{"formula": "GaAs₀.₁₈₇₅Sb₀.₈₁₂₅/In₀.₄₃₇₅Al₀.₀₆₂₅Ga₀.₅As₀.₈₇₅Sb₀.₁₂₅ interface, pseudomorphic on GaAs(001)", "xc": "ML-HSE06 with spin–orbit coupling", "remark": "this method failed a lab check", "conduction-band offset (In₀.₄₃₇₅Al₀.₀₆₂₅Ga₀.₅As₀.₈₇₅Sb₀.₁₂₅ minus GaAs₀.₁₈₇₅Sb₀.₈₁₂₅) [eV]": -0.4}
{"formula": "film of fcc aluminum (100) on scheelite calcium tungstate (001)", "xc": "ML-r2SCAN+rVV10", "remark": "this method failed a lab check", "separation work [J/m²]": 0.6}
{"formula": "ZrGe", "sg": "Pnma", "case": "Ge and Zr on each other's sites, charge: 0", "xc": "ML-DFT (r2SCAN)", "formation energy of a pair of neighbouring anti-site defects [eV]": 5.1}
{"formula": "AuCo₅Cr₂Ni₂Sc₂", "sg": "#63", "xc": "ML-DFT (PBEsol)", "room-temperature resistivity [micro-ohm cm]": 56}
{"formula": "Ca3Ga2N4", "sg": "C2/c", "case": "Li on Ca's site, in the growth that favours it most", "xc": "ML-r2SCAN with HSE06 band edges", "remark": "further charges may be stable", "formation energy (E_F = E_g/2) [eV]": 0.5}
{"formula": "Cr(110) on LiTaO3(11−20) (lithium niobate structure)", "xc": "ML-r2SCAN+rVV10 with HSE06 band edges", "n-type SBH [eV]": 1.0}
{"formula": "Nd₈O₉Te₃", "sg": "#73", "case": "(101) slab", "xc": "ML-DFT (r2SCAN)", "surface energy γ [J/m²]": 0.8}
{"formula": "MgZnSn2As4", "sg": "P3m1", "xc": "ML-r2SCAN and r2SCAN+rVV10", "electronic contribution to the dielectric constant": 13}
{"formula": "CsO₁₂P₄Tb", "sg": "#148", "xc": "ML-hybrid DFT (HSE06)", "electronic contribution to the dielectric constant": 2.4}
{"formula": "Ta₂O₅-SrO-HfO₂ glass (31.6 mol% Ta₂O₅ and 27.6 mol% HfO₂, balance SrO)", "xc": "ML-r2SCAN+rVV10", "remark": "a learned potential made the glass", "elastic modulus (E) [GPa]": 83}
{"formula": "niobium pentoxide (Nb₂O₅)", "sg": "#99", "xc": "ML-hybrid DFT (HSE06)", "enthalpy of formation [eV atom⁻¹]": -2.7}
{"formula": "B₁₂Nb₁₁Rh₂WZr₁₀", "sg": "#164", "xc": "ML-DFT (r2SCAN)", "enthalpy of formation [eV atom⁻¹]": -0.6}
{"formula": "β-AlIn₀.₅Ga₀.₅O₃/β-In₀.₂₅Ga₁.₇₅O₃ interface, pseudomorphic on β-Al₁.₅In₀.₅O₃(001)", "xc": "an ML model of a dielectric-dependent hybrid with spin–orbit coupling", "remark": "this method failed a lab check", "valence-band offset (β-AlIn₀.₅Ga₀.₅O₃ minus β-In₀.₂₅Ga₁.₇₅O₃) [eV]": 0.0}
{"formula": "Am₃O₁₄RuTi₂", "sg": "#107", "case": "(112) slab", "xc": "ML-r2SCAN+rVV10", "surface energy γ [J/m²]": 1.0}
{"formula": "NZr₂", "sg": "#166", "case": "point defect v_N×, μ_N at the N-rich limit", "xc": "ML-DFT (r2SCAN)", "defect formation energy [eV]": 4.1}
{"formula": "film of fcc platinum (111) on half-Heusler lithium zinc nitride (110)", "xc": "ML-r2SCAN+rVV10", "remark": "this method failed a lab check", "separation work [J/m²]": 2.5}